Estimated by a model fitted to DFT

compound, system, functional, remark, result
monoclinic ZrO2, Ca in place of one Zr atom beside B substituting for Zr, ML-HSE06, shallow levels aren't counted, ε(0/-1) measured down from the conduction band edge 4.2 eV
wurtzite ZnO, single Mn interstitial in the first coordination shell of one C atom in place of a host Zn atom, ML-HSE06, shallow levels aren't counted, charge transition level (+2/+1) below the conduction band minimum 0.88 eV